Estimates for ideal, clean interfaces

## film of I4/mmm TiAl3(101) on P-3m1 CaO2H2(0001)
ML-r2SCAN+rVV10 results
remark: this method failed a lab check: work of separation
work of separation: 0.7 J/m²

## film of I4/mmm Pr2O2Te(101) on Pm-3m CsCl(110)
ML-r2SCAN+rVV10 results
work of separation: 0.42 J/m²

## film of Im-3m V(111) on R-3m RbSmSe2(0001)
ML-r2SCAN+rVV10 results
remark: this method failed a lab check: work of separation
work of separation: 0.49 J/m²

## Pnna GeAsSe(001) on Fm-3m NaH(100)
ML-r2SCAN+rVV10 results
work of separation: 0.26 J/m²

## film of P63/mmc TiSe(10-10) on Ia-3 Sc2O3(100)
ML-r2SCAN+rVV10 results
remark: this method failed a lab check: work of separation
work of separation: 1.35 J/m²

## Pm-3m YPd3(111) on P42/mnm SnO2(101)
ML-r2SCAN+rVV10 results
remark: this method failed a lab check: work of separation
work of separation: 2.31 J/m²

## film of P6/mmm MgB2(10-11) on C2/c Lu2SiO5(10-1)
ML-r2SCAN+rVV10 results
remark: this method failed a lab check: work of separation
work of separation: 1.19 J/m²

## P63/mcm Zr5Al3C(10-10) on Cmcm ZrSi2(021)
ML-r2SCAN+rVV10 results
work of separation: 3.02 J/m²